Values estimated by a neural network for possibly hypothetical materials.

When the Sr-La-Zn-Pd compound Sr3La7Zn10Pd (P4/mmm, No. 123) is calculated with ML-r2SCAN meta-GGA, the interband ε2 (2 eV) is 18.0.
We ran ML-r2SCAN+rVV10, against HSE06's band edges on interstitial Cu (Cu_i) in tin(II) fluoride (SnF2) (C2/c, No. 15) and found that its defect's deepest level, from the nearer band edge is 1.50 eV.
We ran ML-r2SCAN meta-GGA on the calcium copper gallium germanide Ca2Cu4GaGe3 (R-3m, No. 166) and found that its spin polarisation at Fermi level is 2 %.
We ran ML-r2SCAN meta-GGA on the Y-Sc-Pd compound YSc5Pd6 (Cmmm, No. 65) and found that its reflectance (650 nm) is 62.9 %.
We ran ML-r2SCAN+rVV10 on Pt12H10N2S5Pb (Cc, No. 9) and found that its bulk over shear modulus is 3.71.
We ran ML-r2SCAN with spin–orbit coupling on Sr2Mg2P3 (P2/c) and found that its conduction spin splitting is 0.0 meV.
We ran ML-r2SCAN+rVV10 on the iron cobalt oxide FeCoO3 (R3, No. 146) and found that its density is 5.87 g/cm³.
When BeCN2 (P63/mmc, No. 194) is calculated with ML-r2SCAN meta-GGA, the elastic constant (C44) is 22.9 GPa.
When SbAu4Ge2 (P42/mnm, No. 136) is calculated with ML-r2SCAN meta-GGA, the states at Fermi level with spin-orbit coupling is 0.360 per eV per atom.
We ran ML-r2SCAN meta-GGA on ThSeS (P4/nmm, No. 129) and found that its hole polaron mass is 0.55 m_e.
When the Mo-Co-Ir compound Mo2Co3Ir3 (Pm, No. 6) is calculated with ML-r2SCAN meta-GGA, the interband ε2 (3 eV) is 32.4.
When the junction between InGaAs (In fraction 0.4375) and AlAsP (P fraction 0.1875), pseudomorphic on InP(110) is calculated with ML-HSE06 with spin–orbit coupling, the estimated first layer's gap is 0.61 eV.